Q: What does ML-DFT-r2SCAN give for a single tin impurity atom in body-centered cubic Mo?
A: The heat of solution from its element is 0.58 eV.

Task: estimate the ML-DFT-r2SCAN result for Pd6KSe2 (space group R-3m).
Answer: bulk modulus 67 GPa

Q: What does ML-DFT-r2SCAN give for AuBeGaSe3 (space group Cc)?
A: The electronic permittivity by r2SCAN is 8.5.

Task: estimate the ML-DFT-HSE06 result for Zr_Sc in Sc2O3 (space group Ia-3) (remark: further charges may be stable).
Answer: transition level above valence band (+1/0) 5.06 eV

Q: What does ML-PBEsol + spin-orbit coupling give for V2ThGe2 (space group I4/mmm)?
A: The phonon-limited resistivity at 300 K is 36.6 μΩ cm.

Task: estimate the ML-r2SCAN with HSE06's shift result for Si29Al10.2O35.9N24.9 glass (remark: a learned potential made the glass; this method failed a lab check).
Answer: estimated Tauc gap 5.36 eV

Q: What does ML-DFT-r2SCAN give for largely disordered BeIr deposited on a-HfO2, with 2 O/nm² at the interface (remark: a learned potential made the glass; this method failed a lab check)?
A: The effective work function is 4.45 eV.

Q: What does ML-r2SCAN+rVV10 give for FeInP2S8 (space group P222) (remark: without LO-TO splitting)?
A: The top optical phonon is 586 cm-1.

Task: estimate the ML-DFT-r2SCAN result for V_Ca[0] in Sr2Ca3Te4 (space group R-3m) (Ca-rich conditions).
Answer: defect formation energy 1.00 eV

Q: What does ML-r2SCAN with HSE06 band edges give for H_i in Ca2Ge3O8 (space group C2/m) (in the growth limit that most favours this defect) (remark: further charges may be stable)?
A: The formation energy with Fermi level in mid gap is 0.42 eV.

Q: What does ML-r2SCAN+rVV10 give for C14F18I2N2P2 (space group P21)?
A: The hole mass is 8.1 m_e.

Q: What does ML-DFT-r2SCAN give for LuZr deposited on a-ZrO2, with 2 O/nm² at the interface (remark: a learned potential made the glass)?
A: The unrelaxed work of separation is 4.65 J/m².

Task: estimate the ML-r2SCAN+rVV10 result for amorphous B88La9Hf3 oxynitride with 48% N (remark: a learned potential made the glass).
Answer: formation energy -1.85 eV/atom

Task: estimate the ML-r2SCAN+rVV10 with HSE06 band edges result for hexagonal BN(0001) on LiOH(001).
Answer: valence offset (film less substrate) -0.14 eV

Task: estimate the ML-r2SCAN+rVV10 with HSE06 band edges result for Bi_Te in InSiTe3 (space group P-31m) (remark: further charges may be stable).
Answer: transition level above valence band (+1/0) 0.36 eV

Q: What does ML-DFT-r2SCAN give for AgNb4V (space group Pmmm)?
A: The plasma frequency is 4.08 eV.

Q: What does ML-DFT-r2SCAN give for amorphous Ta92Al8 oxide (remark: a learned potential made the glass)?
A: The static dielectric constant is 17.4.

Task: estimate the ML-HSE06 on a learned potential's paths result for Li interstitial migration in HfSc3Li3S8 (space group R-3m) (ion charge: 2, path: the easiest).
Answer: migration barrier 0.68 eV

Task: estimate the ML-DFT-r2SCAN result for TaCo2Ge (space group Fm-3m).
Answer: plasma frequency 3.47 eV

Task: estimate the ML-r2SCAN+rVV10 result for C17H12ClOsO (space group P-1).
Answer: mean electron mass 8.5 m_e

Task: estimate the ML-r2SCAN with HSE06 band edges result for a film of YIn3 on diamond(110) (remark: this method failed a lab check).
Answer: electron barrier 4.14 eV

Q: What does ML-r2SCAN with HSE06's shift give for antimony-boron-tellurium-selenium glass (10 at.% Sb, 47 at.% B, 22 at.% Te and 21 at.% Se) (remark: a learned potential made the glass; this method failed a lab check)?
A: The estimated Tauc gap is 1.46 eV.

Q: What does ML-r2SCAN+rVV10 with HSE06 band edges give for a vanadium substitutional on Zr in β-ZrNBr (remark: further charges may be stable)?
A: The transition level above valence band (+1/0) is 1.40 eV.

Q: What does ML-r2SCAN+rVV10 give for a (010)-oriented surface of NaBiC2O6 (space group Pmc21)?
A: The surface energy is 0.58 J/m2.